Estimates, from a fitted model

compound | ML-estimated elastic constant c12 [GPa]
LiBrO₃ | 19
Rb₂AgBiCl₆ | 21
NbNi₂O₂C | 150
GeIF | 12
SrZrB₂Rh₂ | 90
Ca₅As₃BrO₁₂ | 47
F2Pt | 110
Ag₃Cu | 100
Ti0.91Ta0.09 | 90
Mo₀.₁₁Pt₀.₈₉ | 220
S₂Ti₀.₉Zr₀.₁ (P3̄m1, No. 164) | 33
Fe₀.₂₃Re₀.₇₇ | 240
Fe₂Ge (P3̄m1, No. 164) | 120
GaAsS₄ | 2.1
V₀.₈Co₀.₂ | 140
HoNiBC | 120
W0.0384Ti0.9216V1.92Mo0.12 | 120
Rb₃Al₂Br₉ | 6.5
ReTaV | 190
NdNi₄B₄ | 130
Y₁.₅₅In₀.₄₅O₃ | 100
Ga₀.₀₈Ge₀.₉₂B₄.₂ | 59
LiBi₃P₅ | 30
NdSn₃Pt₅ | 110
Ca₂.₉₉Mg₀.₀₁Fe₁.₉₉Al₀.₀₁Si₃O₁₂ | 90
Pd0.0023Te0.9977 | 8
SnZn₂ | 42
Ca0.081Mg0.069Al1.9Fe2.905Si3Ru0.02O12 | 110
Al₀.₉₉Ga₀.₀₁Sb | 44
PrPt₃ | 130
Ge₀.₉Sb₀.₁ | 39
La₂₁Mn₈Sn₇Ge₁₂ | 27